# Machine-learning estimates for real and hypothetical materials

With ML-r2SCAN, we obtain for N₂Pt (space group C2/m, no. 12) a Drude plasma energy ħΩ_p of 2.95 eV.
Calculations on In₅Ir₂La₄ (space group P2/m, no. 10) with ML-r2SCAN yield a Drude plasma energy ħΩ_p of 3.46 eV.
With ML-r2SCAN, we obtain for Sc12Si4Ni2Ir8Ru3 (space group P1) a Drude plasma energy ħΩ_p of 2.00 eV.
Calculations on Ta4GeP (space group P4/mcc) with ML-r2SCAN yield a Drude plasma energy ħΩ_p of 3.63 eV.
Calculations on AlNb₁₈Y₂Sb₉ (space group I4/mcm, no. 140) with ML-r2SCAN yield a Drude plasma energy ħΩ_p of 2.29 eV.
With ML-r2SCAN, we obtain for AlMg₁₁La (space group C2/m, no. 12) a Drude plasma energy ħΩ_p of 3.98 eV.
With ML-r2SCAN, we obtain for Ni₂V₃Y (space group P6/mmm, no. 191) a Drude plasma energy ħΩ_p of 2.93 eV.
Calculations on O₂Zn₁₆In (space group P3m1, no. 156) with ML-r2SCAN yield a Drude plasma energy ħΩ_p of 4.67 eV.
Calculations on SrCa4Y2Cu9 (space group Imma) with ML-r2SCAN yield a Drude plasma energy ħΩ_p of 3.54 eV.
With ML-r2SCAN, we obtain for Mg₁₆Pt₉Ba₂ (space group Immm, no. 71) a Drude plasma energy ħΩ_p of 3.67 eV.
Calculations on Al₃Ca₂Rh (space group P6₃/mmc, no. 194) with ML-r2SCAN yield a Drude plasma energy ħΩ_p of 3.51 eV.
Calculations on Cu9Se8 (space group Fm-3m) with ML-r2SCAN yield a Drude plasma energy ħΩ_p of 2.90 eV.
With ML-r2SCAN, we obtain for Zr2Zn9Ag8Au3 (space group P4/mmm) a Drude plasma energy ħΩ_p of 4.89 eV.
With ML-r2SCAN+rVV10, we obtain for IrSn₂GaSe₆ (space group P2/m, no. 10) a Drude plasma energy ħΩ_p of 1.83 eV.
Calculations on GaCu2GePd4Au4 (space group C2/m) with ML-r2SCAN yield a Drude plasma energy ħΩ_p of 5.56 eV.
With ML-r2SCAN, from the Fermi surface, we obtain for Ta₄SrNaSe₄O₄ (space group R3m, no. 160) an average plasma frequency of 1.68 eV.
With ML-r2SCAN, we obtain for PdZn₃ScY (space group I4mm, no. 107) a Drude plasma energy ħΩ_p of 3.94 eV.
With ML-r2SCAN, we obtain for ZnIn₄Ag₁₅ (space group P4/mmm, no. 123) a Drude plasma energy ħΩ_p of 7.95 eV.
Calculations on SrBa₂ (space group P3̄m1, no. 164) with ML-r2SCAN yield a Drude plasma energy ħΩ_p of 1.69 eV.
With ML-r2SCAN, we obtain for Ba₃Ca₂SiIrAu₅ (space group Pnma, no. 62) a Drude plasma energy ħΩ_p of 2.16 eV.
Calculations on Pd₂Cr₂Se₃S₃ (space group P6̄m2, no. 187) with ML-r2SCAN+rVV10 yield a Drude plasma energy ħΩ_p of 2.00 eV.
Calculations on Cu₁₅Fe₈Sr₄BaO₃₉ (space group P3m1, no. 156) with ML-r2SCAN+U yield a Drude plasma energy ħΩ_p of 1.21 eV.
Calculations on AlMgLi₂ (space group F4̄3m, no. 216) with ML-r2SCAN+rVV10 yield a Drude plasma energy ħΩ_p of 6.45 eV.
With ML-r2SCAN, we obtain for GaAg₃Sc₄ (space group R3̄m, no. 166) a Drude plasma energy ħΩ_p of 3.93 eV.
With ML-r2SCAN, we obtain for LiCuAl4 (space group P4/mmm) a Drude plasma energy ħΩ_p of 5.95 eV.
Calculations on IrV (space group Cm, no. 8) with ML-r2SCAN yield a Drude plasma energy ħΩ_p of 2.89 eV.
With ML-r2SCAN, we obtain for CoCu₃H₆ (space group Pnnm, no. 58) a Drude plasma energy ħΩ_p of 2.78 eV.
Calculations on Rh₆IrMo₅ (space group P4̄m2, no. 115) with ML-r2SCAN yield a Drude plasma energy ħΩ_p of 5.53 eV.
Calculations on InFe₂Mg₃ (space group P4/mmm, no. 123) with ML-r2SCAN yield a Drude plasma energy ħΩ_p of 4.48 eV.
Calculations on PtRu₂Y₅ (space group I4/mcm, no. 140) with ML-r2SCAN yield a Drude plasma energy ħΩ_p of 2.37 eV.
Calculations on VNi3P3 (space group Cmc21) with ML-r2SCAN+rVV10 yield a Drude plasma energy ħΩ_p of 2.17 eV.
Calculations on Hf₄SrS₈ (space group Cm, no. 8) with ML-r2SCAN+rVV10 yield a Drude plasma energy ħΩ_p of 2.81 eV.